Estimated by a model fitted to DFT

Crystal & Symmetry & Case & Theory & Result \\
\hline
SiGe, ordered as zinc blende (the real alloy is random) & - & As replacing a Si atom paired with a Ni atom at an interstitial site & estimated HSE06 & complex binding energy, As_Si(+1) + Ni_i(0) → As_Si–Ni_i(+1) 0.01 eV \\
C & Fd-3m & Na-on-C substitution paired with one C atom in an interstitial position at nearest-neighbour distance & ML-predicted HSE06 & binding energy (positive if they attract) (between neutral defects) 5.88 eV \\
4H-SiC & P63mc & 1NN complex of the Y-on-Si substitution with Zr substituting for Si & ML-predicted HSE06 & charge-neutral pair binding energy 0.04 eV \\
β-Ga2O3 & - & Sn replacing a Ga atom paired with a N_i interstitial & ML-HSE06 & binding energy for Sn_Ga(+1) + N_i(0) → Sn_Ga–N_i(+1) -0.07 eV \\
zinc-blende GaAs & - & substitutional Cl on the As site and substitutional Se on the As site on neighbouring sites & surrogate HSE06 & neutral-state association energy 0.31 eV \\
hexagonal BN & - & Mo on B's site next to interstitial O & ML-predicted HSE06 & binding energy (Fermi level at mid-gap) 2.94 eV \\
α-Al2O3 & - & complex of I on the O site and substitutional Li on the Al sublattice & surrogate HSE06 & binding energy of the pair in charge state +4 3.98 eV \\
α-quartz SiO2 & - & Sn substituting for Si with Lu at a site normally held by Si as its nearest neighbour & ML-predicted HSE06 & binding energy (attraction positive) for Lu_Si(-1) + Sn_Si(-1) → Lu_Si–Sn_Si(-2) -1 eV \\
rutile GeO2 & - & one W atom in place of a host Ge atom and an interstitial H atom on neighbouring sites & estimated HSE06 & binding energy (positive if they attract) (W_Ge(0) + H_i(+1) → W_Ge–H_i(+1)) 0.33 eV \\
β-Si3N4 & - & Cd_Si substitutional defect directly beside substitutional Si on the N site & surrogate HSE06 & complex binding energy for total charge +2 6.14 eV \\
bixbyite In2O3 & - & nearest-neighbour pair of one Ni atom in an interstitial position and the Cl interstitial & ML-estimated HSE06 & binding energy, neutral complex from neutral partners 0.27 eV \\
wurtzite GaN & P63mc & F at a N site paired with Nb substituting for Ga & ML-predicted HSE06 & complex binding energy, F_N(+2) + Nb_Ga(+2) → F_N–Nb_Ga(+4) -1.85 eV \\
CuAu-I ordered InGaAs2 & P-4m2 & Be at a site normally held by Ga next to a single Mg atom replacing Ga, an ordered alloy & ML-estimated HSE06 & binding energy with the Fermi level at the valence band's top 0 eV \\
rutile SnO2 & - & first-neighbour pair formed by Ga at a site normally held by O and substitutional Ta on the Sn site & ML-estimated HSE06 & association energy for Ga_O(+1) + Ta_Sn(+1) → Ga_O–Ta_Sn(+2) 0.02 eV \\
InGaZnO4 & P2/m & one Zr atom in place of a host Ga atom as a nearest neighbour of Ca occupying one In site, an ordered alloy & ML-estimated HSE06 & association energy for Ca_In(0) + Zr_Ga(+1) → Ca_In–Zr_Ga(+1) 0.14 eV \\
m-HfO2 & - & Zr_Hf-Be_i complex & ML-predicted HSE06 & defect-pair binding energy for Zr_Hf(0) + Be_i(+2) → Zr_Hf–Be_i(+2) 0.05 eV \\
wurtzite ZnO & - & Cu-on-Zn substitution paired with a single Sc atom replacing Zn at nearest-neighbour distance & ML-HSE06 & binding energy (attraction positive) for Cu_Zn(0) + Sc_Zn(+1) + e⁻ → Cu_Zn–Sc_Zn(0) 0.4 eV \\
zinc-blende AlAs & F-43m & Cl_As substitution next to substitutional Ga on the Al sublattice & ML-predicted HSE06 & binding energy of the complex formed via Cl_As(+2) + Ga_Al(0) → Cl_As–Ga_Al(+2) 0.21 eV \\
bixbyite Sc2O3 & - & S_O-S_O complex & estimated HSE06 & binding energy of the pair in charge state +2 1.53 eV \\
diamond-cubic Ge & - & interstitial Mn and an empty Ge lattice site on neighbouring sites & estimated HSE06 & pair binding energy (v_Ge(-3) + Mn_i(+1) → v_Ge–Mn_i(-2)) 2.58 eV \\
bixbyite Y2O3 & - & Cl on the O sublattice paired with substitutional F on the O site at nearest-neighbour distance & ML-estimated HSE06 & binding energy of the complex formed via Cl_O(0) + F_O(-1) → Cl_O–F_O(-1) 0.4 eV \\
HfSiO4 & I41/amd & Nb at a Hf site paired with S at an O site & ML-predicted HSE06 & binding energy of the +1 complex 0.46 eV \\
litharge-type SnO & - & nearest-neighbour pair of Be occupying one Sn site and substitutional Y on the Sn site & ML-estimated HSE06 & binding energy of the neutral pair 0.64 eV \\
HfZrO4 & Pc & complex of a Ga_Hf substitution and an O interstitial, an ordered alloy & surrogate HSE06 & complex binding energy, Ga_Hf(0) + O_i(+2) → Ga_Hf–O_i(+2) 0.95 eV \\
rhombohedral LaAlO3 & R-3c & P_La substitutional defect immediately neighbouring substitutional Ca on the La site & ML-predicted HSE06 & association energy for Ca_La(0) + P_La(+2) → Ca_La–P_La(+2) 0.5 eV \\
rutile TiO2 & P42/mnm & complex of As substituting for Ti and Mg at a Ti site & ML-HSE06 & binding energy in the neutral charge state 2.62 eV \\
zinc-blende InP & F-43m & nearest-neighbour configuration of an interstitial Cl atom and substitutional O on the P site & surrogate HSE06 & defect-pair binding energy for O_P(+1) + Cl_i(+1) → O_P–Cl_i(+2) 0.44 eV \\
diamond cubic Si & Fd-3m & 1NN complex of S substituting for Si with Co at an interstitial site & ML-predicted HSE06 & binding energy (Fermi level at the conduction band's bottom) 0.98 eV \\